Values estimated by a neural network for real and hypothetical materials

| compound | space group | system | functional | result |
|---|---|---|---|---|
| Mg<sub>2</sub>MnI<sub>6</sub> | #15 | - | ML-HSE06 hybrid DFT | estimated band gap 4.0 eV |
| Hf<sub>6</sub>MoRu<sub>2</sub>C<sub>9</sub> | #194 | - | ML-r2SCAN meta-GGA | energy of formation -0.6 eV/atom |
| Ag<sub>2</sub>Be<sub>2</sub>SnS<sub>5</sub> | #7 | - | ML-r2SCAN+rVV10 | energy of formation -0.6 eV/atom |
| CaAg<sub>2</sub>S<sub>2</sub> | #141 | - | ML-r2SCAN+rVV10 | mean electron mass 0.4 m_e |
| Ba<sub>2</sub>WO<sub>4</sub> | #15 | - | ML-r2SCAN+U | estimated band gap 1.1 eV |
| CaLaNi<sub>2</sub>Ge<sub>2</sub>Te<sub>2</sub>Ir<sub>2</sub> | #2 | - | ML-r2SCAN meta-GGA | estimated band gap 0.0 eV |
| TiN on GaP(110) | - | - | ML-r2SCAN meta-GGA | interface energy 1.9 J/m² |
| Mn (manganese) | #217 | isolated Pd solute atom | ML-r2SCAN meta-GGA | heat of solution from its element -0.8 eV |
| K<sub>3</sub>OsNb<sub>2</sub>O<sub>9</sub>(001) surface | #123 | from the bulk band edges | ML-r2SCAN meta-GGA | ionization energy 3.2 eV |
| cubic ZnTe (110) on a rhombohedral AgScO<sub>2</sub> (0001) substrate | - | - | ML-r2SCAN+rVV10 with HSE06 band edges | valence offset (film less substrate) 0.7 eV |
| Mo2N on Si(110), with segregated Te | - | - | ML-r2SCAN meta-GGA | interface energy 1.1 J/m² |
| Sr<sub>3</sub>Ca<sub>2</sub>Si<sub>2</sub>N<sub>6</sub>(11-2) surface | #12 | - | ML-r2SCAN meta-GGA | ionization energy 2.4 eV |
| ordered Ga<sub>0.125</sub>Al<sub>0.875</sub>N | #8 | - | ML-r2SCAN meta-GGA | energy of formation -1.5 eV/atom |
| Rb3Co(CN)6 | P21/c | - | ML-r2SCAN meta-GGA | mean electron mass 39 m_e |
| Pd<sub>2</sub>Ir(010) surface | #63 | - | ML-r2SCAN meta-GGA | surface energy 1.8 J/m2 |
| Ca<sub>8</sub>Eu<sub>3</sub>Mg<sub>4</sub>Ru<sub>3</sub> | #25 | - | ML-r2SCAN meta-GGA | plasma frequency 1.9 eV |